Please note that all values here are machine-learned estimates of the indicated method's results, not actual calculations or measurements. Some random noise has been added.

Here the binding energy for neutral pair from neutral constituents (positive means attraction) for a zirconium–silver defect pair (Zr_In–Ag_i) in cubic diindium trioxide is given by ML-HSE06 as -0.36 eV.
According to ML-HSE06, the binding energy (positive if they attract) (between neutral defects) for C_O–Mo_i in rutile (TiO2) equals 3.71 eV.
In this work, the E$_{bind}$ (neutral pair from neutral constituents, > 0 is attractive) for B on Zr's site next to Ta on Zr's site in monoclinic ZrO2 (P21/c) at the ML-HSE06 level is 4.1 eV.
Next is Ba on In's site next to interstitial Ag in InGaZnO4 (P2/m, an ordered alloy), where ML-HSE06 puts the Eb (isolated defects minus complex) for neutral pair from neutral constituents at 2.8 eV.
Modelling a Mo atom occupying a Si lattice site adjacent to an Ag atom occupying a Si lattice site in 4H-SiC (P6$_{3}$mc, hexagonal) with ML-HSE06, one finds that the E$_{b}$ (isolated defects minus complex) for neutral defects is 1.46 eV.
The predicted Eb (neutral pair from neutral constituents, energy cost of separating the pair) for an O–Ni defect pair (O_i–Ni_i) in alpha-aluminum oxide, using ML-HSE06, is 3.14 eV.
